Estimates, from a fitted model

For each compound: ML-estimated bulk modulus [GPa]; ML-estimated thermal conductivity [W/(m K)]; ML-estimated T_m [K]; ML-estimated highest optical mode frequency [cm⁻¹]; ML-estimated heat of formation [eV/atom]
Co3P2H16O16, 48.4 1.93 664 3436 -1.37
La2(TeO4)3, 102 2.71 1510 818 -2.01
LiGdSe2, 42.5 1.81 1646 240 -1.88
RbAsSe6, 13.7 0.61 650 300 -0.36
CeNiAs, 89 2.94 1633 234 -1.11
Fe2S3, 62 5.1 1193 409 -0.54
Li2IF·H2O, 18.0 0.98 631 2448 -1.70
AgBaMg2F7, 70 1.28 1161 548 -3.44
F21Na9Sc4, 45.5 3.03 1059 545 -3.61
Zn2W3N (P4132), 263 8.6 1794 592 -0.09
Ta2CoF12, 22.6 1.55 690 754 -3.15
Sr2CaTl2(ZnO4)2, 114 1.78 1585 595 -2.05
Sm0.15La0.85B5.86, 171 80 2956 1198 -0.53
Sr2CaCu2(LaO4)2, 112 2.56 1936 622 -2.77
SrFe(SiO3)2, 108 3.13 1602 1055 -2.95
HoTi2WO7, 184 2.17 1891 794 -3.09
Ge0.04Si0.96BMo, 237 25.2 2178 648 -0.44
Yb0.95Ho0.05VO4, 143 4.12 2066 910 -3.15
HP2 (P6/mmm), 10.9 6.7 492 2161 0.02
Cs6Na3Bi5F24, 27.5 0.53 915 467 -2.68
Tm0.8Y1.2Ir2O7, 192 3.56 1875 711 -2.32
EuP3Ir, 124 5.3 1653 458 -1.02
NF4As4O6Br, 20.9 1.36 502 1259 -1.35
Fe0.7Ho0.3Te0.92, 39.7 1.59 1365 229 -0.63